Surrogate-model predictions

## trigonal ZrSe2(0001) on cubic ZnS(111)A
surrogate r2SCAN+rVV10 results
ideal work of separation (W_sep): 0.3 J m-2